Machine-learning estimates, not calculations

[ML-HSE06] rutile SnO2, Zn substituting for Sn in the first coordination shell of the Ti_Sn substitutional defect: fixed-charge binding energy for Ti_Sn(+1) + Zn_Sn(+1) → Ti_Sn–Zn_Sn(+2) = 0.43 eV